PdIn contact on Ga2AsP(001) | ML-r2SCAN | specific interfacial energy 0.90 J/m2
Zr2Si contact on InGaAs2(110) | ML-r2SCAN | specific interfacial energy 0.27 J/m2